{"formula": "hexagonal Ca-Al compound Ca3Al", "sg": "P63/mmc", "case": "(0001) surface", "xc": "ML-r²SCAN", "adsorption energy of H by r2SCAN [eV]": -0.88}